These calculated values have been blurred a little, so none is exact.

Within the approximate HSE06 hybrid DFT approximation, the energy relative to the main interface site (in place of Si, in the interior of Si) for an interfacial C_Ge or C_Si defect in the Ge/Si(001) heterostructure (1.69×10¹⁴/cm²) takes the value about -0.02 eV.
Using approximate PBE0, we find that the binding energy (positive if they attract) (Al_Y(0) + N_O(+2) → Al_Y–N_O(+2)) for the N_O–Al_Y pair in cubic Y2O3 (Ia-3, #206) is 2.2 eV.
[approximate r2SCAN with HSE06 band edges] The electron barrier for the interface between ZrSi2 and Si(110), with segregated Mo (remark: this method failed its lab check) is 0.8 eV.
We consider the V_O–S_O pair in monoclinic Ga2O3, for which the approximate HSE06 hybrid DFT binding energy (positive if they attract) (S_O(+2) + v_O(+2) → S_O–v_O(+4)) is -0.27 eV.
In the approximate r2SCAN meta-GGA description of the V_Se–N_Se pair in 2H-WSe2, the transition level above valence band (0/-1) is about 0.9 eV.
Note on Pnma LaAsTe(001) on C2/c MgGeO3(110): conduction offset (film less substrate) with approximate r2SCAN+rVV10 with HSE06 band edges is about 0.15 eV.
Property: shift of the electron barrier; system: Ga for Si in plane 4 (site 1, with 2 Ge and 2 Si as neighbours) at a contact of amorphous Ti0.62(Si,Ge)0.38 on Si0.5Ge0.5, sample 1; approximate HSE06 + spin-orbit coupling value: about 0.68 eV.
Evaluating the energy relative to the main interface site (in place of Si, in the interior of Si0.75Ge0.25) for a substitutional Bi impurity (Ge or Si site) at the Si0.75Ge0.25-on-Si(110) interface (1.19×10¹⁴/cm²) (remark: the alloy is an ordered stand-in) with approximate r2SCAN meta-GGA gives 0.0 eV.
We consider 1L-GaSe on a W(110) electrode (remark: the sheet didn't stay whole), for which the approximate r2SCAN+rVV10 unrelaxed work of separation is 1.95 J/m².
Evaluating the segregation energy from the bulk for substitutional B on Ge site 3 of plane 4, with 3 Ge and 1 Si nearest neighbors, in sample 2 of an amorphous Ti0.33(Si,Ge)0.67 contact to Si0.5Ge0.5 with approximate r2SCAN (VASP, relaxed) gives about 0.19 eV.
Estimated transition level below conduction band (+2/+1) for a Cu_i center in alpha-quartz SiO2 (approximate HSE06 hybrid DFT): 6.5 eV.
The short answer is that the approximate r2SCAN meta-GGA top of the highest hop in which the guest moves for vacancy-assisted diffusion of substitutional carbon on oxygen sites in bixbyite In2O3 (Ia-3, #206, q = 0) (remark: r2SCAN's barrier changed by -0.36 eV from the smaller supercell to the larger, so it may not be converged in the cell's size) is 2.1 eV.
When vacancy-assisted diffusion of substitutional magnesium on titanium sites in hcp Ti (P6_3/mmc, #194) is treated with approximate r2SCAN meta-GGA, the solute-vacancy binding energy (positive if they attract) is about 0.1 eV.
System: monolayer SnS2 on HfTe2 (remark: this method failed a lab check: a barrier's change between two contacts, against spectra); functional: approximate r2SCAN+rVV10 with HSE06 band edges; hole barrier: 2.11 eV.
